Machine-learning estimates, not calculations

Fm-3m Co2FeGa(100) on Cmcm Pd3Te2(010); surrogate r2SCAN+rVV10; work of separation: 3.07 J m-2
Mo(111)/Mg2Ge(111) stack; surrogate r2SCAN+rVV10 (remark: this method failed a lab check: work of separation); work of separation: 3.14 J m-2
MgSb2O6(001)/SrMg2Bi2(10-11) stack; surrogate r2SCAN+rVV10; work of separation: 1.97 J m-2
MgAg(110)/SrMg2Sb2(0001) stack; surrogate r2SCAN+rVV10 (remark: this method failed a lab check: work of separation); work of separation: 0.95 J m-2
Fm-3m RbCl(110) on R-3m YOF(0001); surrogate r2SCAN+rVV10; work of separation: 0.28 J m-2
Cu(001) coating on delafossite-type PdCoO2(01−12); surrogate r2SCAN+rVV10 (remark: this method has passed no lab check, and failed one on pairs that react); work of separation: 2.28 J m-2
VNi3(001)/Sr2TiO4(001) stack; surrogate r2SCAN+rVV10 (remark: this method failed a lab check: work of separation); work of separation: 1.64 J m-2
Ta2C(0001)/TiGa3(112) stack; surrogate r2SCAN+rVV10; work of separation: 4.13 J m-2
P63/mmc Ta3AlC2(0001) on P63/mmc MoS2(0001); surrogate r2SCAN+rVV10 (remark: this method failed a lab check: work of separation); work of separation: 2.16 J m-2
Ti3AlC(100)/Pd(110) stack; surrogate r2SCAN+rVV10; work of separation: 4.62 J m-2
Mo5Ge3(101)/Pa(101) stack; surrogate r2SCAN+rVV10; work of separation: 4.1 J m-2
SrRuO3(010)/Sr3Sn2O7(100) stack; surrogate r2SCAN+rVV10 (remark: this method failed a lab check: work of separation); work of separation: 3.15 J m-2
HfW2(100)/IrGe(001) stack; surrogate r2SCAN+rVV10; work of separation: 4.9 J m-2
GaSb(100)/ZnFe2O4(100) stack; surrogate r2SCAN+rVV10; work of separation: 1.82 J m-2
Mn2Au(103)/V3B2(100) stack; surrogate r2SCAN+rVV10; work of separation: 4.04 J m-2
VP(10-10)/FeAs2(101) stack; surrogate r2SCAN+rVV10 (remark: this method failed a lab check: work of separation); work of separation: 2.56 J m-2
HfMo2(100)/Ir(111) stack; surrogate r2SCAN+rVV10; work of separation: 5.53 J m-2
Pm-3m TmIn3(111) on P63mc InN(11-20); surrogate r2SCAN+rVV10 (remark: this method failed a lab check: work of separation); work of separation: 1.97 J m-2
SrHfO3(010)/AgAlS2(101) stack; surrogate r2SCAN+rVV10; work of separation: 1.48 J m-2
Ti3AlN(110)/PtGe2(110) stack; surrogate r2SCAN+rVV10; work of separation: 4.3 J m-2
NiB(110)/Pt2Si(112) stack; surrogate r2SCAN+rVV10; work of separation: 3.05 J m-2
PaN(100)/Ag2O(100) stack; surrogate r2SCAN+rVV10 (remark: this method failed a lab check: work of separation); work of separation: 4.6 J m-2
AgMg(110) coating on Pt-ended delafossite-type PtCoO2(0001); surrogate r2SCAN+rVV10 (remark: this method has passed no lab check, and failed one on pairs that react); work of separation: 4.3 J m-2
MnPt(001)/Tm(10-10) stack; surrogate r2SCAN+rVV10; work of separation: 3.32 J m-2
Sc3InN(110)/NbIr3(110) stack; surrogate r2SCAN+rVV10; work of separation: 3.97 J m-2
I4/mcm CuAl2(101) on P-6m2 WN(10-10); surrogate r2SCAN+rVV10; work of separation: 1.8 J m-2
Ca3PN(100)/SnO2(100) stack; surrogate r2SCAN+rVV10; work of separation: 1.65 J m-2
Fm-3m ThN(111) on Pnma NiSi(001); surrogate r2SCAN+rVV10; work of separation: 3.34 J m-2
ZrC(100)/V3Sb(100) stack; surrogate r2SCAN+rVV10; work of separation: 3.51 J m-2
TlF(001)/Mg3Sb2(0001) stack; surrogate r2SCAN+rVV10; work of separation: 0.94 J m-2
Ni(111)/MgCu2(100) stack; surrogate r2SCAN+rVV10; work of separation: 3.12 J m-2
TiGa3(001)/ErAs(100) stack; surrogate r2SCAN+rVV10; work of separation: 1.56 J m-2